Rough figures, taken from calculations and perturbed at random

{"formula": "monoclinic HfO2", "sg": "P21/c", "case": "complex of a Ba_Hf substitution and a Zr atom occupying a Hf site", "xc": "approximate HSE06", "remark": "the host may rearrange around Ba_Hf–Zr_Hf(+1); a lower state of Ba_Hf–Zr_Hf(+1) may be missing; the host may rearrange around Ba_Hf–Zr_Hf(0)", "position of the +1/0 level above the VBM [eV]": 0.43}
{"formula": "β-Ga2O3", "case": "Mg-on-Ga substitution as a nearest neighbour of a single Be atom replacing Ga", "xc": "approximate HSE06", "binding energy (positive if they attract) (Be_Ga(0) + Mg_Ga(-1) → Be_Ga–Mg_Ga(-1)) [eV]": 0.03}
{"formula": "rock-salt MgO", "case": "Na on Mg's site next to interstitial H", "xc": "approximate HSE06", "binding energy evaluated at the conduction band's bottom [eV]": -0.47}
{"formula": "bulk 2H-WS2", "case": "vacant S site beside Ta at a W site", "xc": "approximate HSE06", "binding energy (positive if they attract) (Ta_W(-1) + v_S(0) → Ta_W–v_S(-1)) [eV]": -0.08}
{"formula": "diamond", "case": "P_C substitution beside Mg on the C site", "xc": "approximate HSE06", "binding energy (positive if they attract) (between neutral defects) [eV]": 3.67}
{"formula": "4H-SiC", "case": "complex of a single C interstitial and P on the Si sublattice at nearest-neighbour separation", "xc": "approximate HSE06", "binding energy with the Fermi level at the conduction band's bottom [eV]": 2.27}
{"formula": "silicon", "case": "Au on Si's site next to a vacancy of Si", "xc": "approximate HSE06", "equilibrium binding energy at mid-gap [eV]": 3.93}
{"formula": "Hf0.5Zr0.5O2 in hafnia's polar orthorhombic form, with Hf and Zr in alternate (001) planes", "case": "complex of a F_O substitution and substitutional Si on the Hf sublattice", "xc": "approximate HSE06", "+1/-1 level relative to the VBM [eV]": 5.36}
{"formula": "GeO2", "sg": "P3121", "case": "migration of interstitial boron, α-quartz, charge +3", "xc": "approximate HSE06", "remark": "r2SCAN's barrier changed by +0.32 eV from the smaller supercell to the larger, so it may not be converged in the cell's size", "kinetic barrier to long-range diffusion (along [0 0 1]) [eV]": 1.66}
{"formula": "sinoite (Si2N2O)", "case": "complex of F substituting for O and a missing O atom", "xc": "approximate HSE06", "position of the +3/+1 level above the VBM [eV]": 0.32}
{"formula": "monoclinic ZrO2", "case": "lanthanum replacing a zirconium atom paired with magnesium on the zirconium site", "xc": "approximate HSE06", "remark": "the host may rearrange around La_Zr–Mg_Zr(-1)", "transition level for -1/-3 relative to the VBM [eV]": 1.72}
{"formula": "wurtzite GaN", "sg": "P63mc", "case": "vacancy of Ga next to interstitial F", "xc": "approximate HSE06", "remark": "v_Ga–F_i(0) can rearrange into a lower defect; v_Ga–F_i can rearrange into a lower defect; F_i can rearrange into a lower defect", "binding energy (positive if they attract) (between neutral defects) [eV]": 2.72}
{"formula": "germanium", "case": "interstitial Cl in the +1 charge state", "xc": "approximate HSE06", "long-range migration barrier (in all three dimensions) [eV]": 1.75}
{"formula": "sphalerite ZnSe", "case": "Li on Zn's site next to interstitial H", "xc": "approximate HSE06", "binding energy of the pair in charge state 0 [eV]": 0.96}
{"formula": "α-Al2O3", "case": "nearest-neighbor pair of a Si atom occupying an Al site and C substituting for O", "xc": "approximate HSE06", "remark": "C_O–Si_Al(+5) has rearranged away from the named sites; C_O–Si_Al(+5) may not be converged; the host may rearrange around C_O–Si_Al(+5)", "thermodynamic charge transition level (+5/+3) from the valence band [eV]": 1.3}
{"formula": "cubic Y2O3", "case": "F on O's site next to Ge on Y's site", "xc": "approximate HSE06", "binding energy (positive if they attract) (F_O(0) + Ge_Y(-1) → F_O–Ge_Y(-1)) [eV]": 0.91}